These calculated values have been blurred a little, so none is exact.

For monolayer BiBrTe stacked on monolayer GaSe, the CBO (BiBrTe − GaSe) expected from approximate r²SCAN+rVV10 with HSE06 band edges is -1.0 eV.
Note that the approximate r²SCAN+rVV10 with HSE06 band edges CBO (Mo₀.₇₅W₀.₂₅Se₂ − PtSeS) for monolayer MoₓW₁₋ₓSe₂ (x = 0.75) stacked on monolayer PtSeS is 0.41 eV.
The approximate r²SCAN+rVV10 with HSE06 band edges value of the CBO (GeH − BiTeBr) for monolayer GeH stacked on monolayer BiTeBr (remark: unreliable, as it has next to no gap) is about 2.32 eV.
Checked the approximate r²SCAN+rVV10 with HSE06 band edges CBO (WSeTe − PtTeSe) for WSeTe on PtTeSe (remark: unreliable, as it has next to no gap) and got 1.46 eV.
Question: For monolayer YOI stacked on monolayer WS₂, what is the CBO (YOI − WS₂) in approximate r²SCAN+rVV10 with HSE06 band edges? Answer: 1.5 eV.
The approximate r²SCAN+rVV10 with HSE06 band edges number for the CBO (PtTeS − PtSeTe) of PtTeS on PtSeTe (remark: unreliable, as it has next to no gap) is -1.08 eV.
The approximate r²SCAN+rVV10 with HSE06 band edges CBO (BiTeCl − In₂Se₃-oct) for BiTeCl on In2Se3-oct is -0.1 eV.
For monolayer PtSeS stacked on monolayer PbI₂, the CBO (PtSeS − PbI₂) at the approximate r²SCAN+rVV10 with HSE06 band edges level of theory is -0.04 eV.
Here the CBO (GeBi₂Te₄ − Cu₂WS₄) for monolayer GeBi₂Te₄ stacked on monolayer Cu₂WS₄ is given by approximate r²SCAN+rVV10 with HSE06 band edges as about -0.65 eV.
At the approximate r²SCAN+rVV10 with HSE06 band edges level, the CBO (Mg(OH)₂ − SnSb₂Te₄) for Mg(OH)2 on SnSb2Te4 is about 2.92 eV.
The CBO (Mo₀.₇₅W₀.₂₅Se₂ − PtSe₂) obtained with approximate r²SCAN+rVV10 with HSE06 band edges for monolayer MoₓW₁₋ₓSe₂ (x = 0.75) stacked on monolayer PtSe₂ is 0.9 eV.
If you need the CBO (GaGeTe − SnS) for monolayer GaGeTe stacked on monolayer SnS, approximate r²SCAN+rVV10 with HSE06 band edges gives -0.69 eV.
In the case of monolayer CaI₂ stacked on monolayer WSi₂N₄, the CBO (CaI₂ − WSi₂N₄) from approximate r²SCAN+rVV10 with HSE06 band edges is about 0.8 eV.
For a system consisting of PtSTe on HfSeS, the approximate r²SCAN+rVV10 with HSE06 band edges CBO (PtSTe − HfSeS) is 0.81 eV.
Next is Mo0.5W0.5Se2 on PtS2, where approximate r²SCAN+rVV10 with HSE06 band edges puts the CBO (Mo₀.₅W₀.₅Se₂ − PtS₂) at 0.28 eV.
For monolayer GeS stacked on monolayer MoS₂, approximate r²SCAN+rVV10 with HSE06 band edges gives the CBO (GeS − MoS₂) as 0.96 eV.
In the case of monolayer TiNBr stacked on monolayer MoSe₂ (remark: unreliable, as it has next to no gap), the CBO (TiNBr − MoSe₂) from approximate r²SCAN+rVV10 with HSE06 band edges is about -1.81 eV.
